# Neural-network predictions for known or invented materials

- Al3Ga2AgSe8 in P21: ML-r²SCAN highest polar LO phonon frequency 410 1/cm
- SrCdPO in P-3m1: ML-r²SCAN highest polar LO phonon frequency 499 1/cm